| Formula | Space group | Theory | Predicted energy band gap [eV] |
|---|---|---|---|
| K4OICl | No. 107 | ML-HSE06 hybrid DFT | 2.5 |
| Rb2MnSe2 (rubidium manganese selenide) | No. 72 | ML-HSE06 hybrid DFT | 3.2 |